Estimated by a model fitted to DFT

formula & functional & work of separation W$_{sep}$ [J m⁻²] \\
\hline
InF$_{3}$(01$\bar{1}$2) [R$\bar{3}$c] grown on CsS(011) [Immm] & ML-r2SCAN+rVV10 & 0.53 \\